Estimated by a model fitted to DFT

AuZn (111) with a K (111) overlayer | surrogate r2SCAN+rVV10 | work of separation 1.4 J/m2
t-HfO2 (100) with a TiPtSn (110) overlayer | surrogate r2SCAN+rVV10 | work of separation 1.93 J/m2
NiF2 (100) with a MgTe (10-10) overlayer | surrogate r2SCAN+rVV10 | work of separation 0.5 J/m2
Cs2S3 (110) with a Tc (10-11) overlayer | surrogate r2SCAN+rVV10 (remark: this method failed a lab check: work of separation) | work of separation 1.24 J/m2
TbZn (111) with an YZn (110) overlayer | surrogate r2SCAN+rVV10 | work of separation 2.34 J/m2
NiAs (10-11) with a TaSe3 (001) overlayer | surrogate r2SCAN+rVV10 | work of separation 1.09 J/m2
CsBr (100) with a BaNb7O9 (001) overlayer | surrogate r2SCAN+rVV10 (remark: this method failed a lab check: work of separation) | work of separation 0.57 J/m2
Bi2Al4O9 (001) with a BaO (100) overlayer | surrogate r2SCAN+rVV10 | work of separation 0.83 J/m2
Pm-3n Nb3Au(111) on R-3m KNdS2(0001) | surrogate r2SCAN+rVV10 (remark: this method failed a lab check: work of separation) | work of separation 0.55 J/m2
I4/mmm TaNi2(001) on P21/c TaON(100) | surrogate r2SCAN+rVV10 (remark: this method failed a lab check: work of separation) | work of separation 1.78 J/m2
P63/mmc La(0001) on C2/c LaNbO4(110) | surrogate r2SCAN+rVV10 (remark: this method failed a lab check: work of separation) | work of separation 1.23 J/m2
V (110) with a β-Co (110) overlayer | surrogate r2SCAN+rVV10 | work of separation 5.6 J/m2